CdBe3Se4 [P-43m] by ML-r2SCAN → Fröhlich α (electrons) 0.53
Sc8Al16Mg8PN31 [Cm, monoclinic] by ML-r2SCANh → crystallographic density Dx 3.31 g/cm3
AgSb4Se7 [P-3m1, trigonal] by ML-r2SCAN+rVV10 → −Re(ε)/Im(ε) at a wavelength of 633 nm 0.00
amorphous P52Si41Cu7 oxynitride with 31% N by ML-r2SCAN+rVV10 (remark: a learned potential made the glass) → average distance between bonded atoms 1.684 Å
ScYLa4O10 [P3m1, trigonal] by ML-HSE06 → optical anisotropy Δn 0.079
Ga4Pt3PdLa2 [P-4m2, tetragonal] by ML-r2SCAN → interband ε2 at 0.5 eV 88
CoPt(001) [P4/mmm] on KCl(100) [Fm-3m] by ML-r2SCAN+rVV10 → interfacial dipole energy 1.79 eV
Lu3Ru2Cd [P4/mmm] by ML-r2SCAN+rVV10 → DOS(EF) (with SOC) 0.487 per eV per atom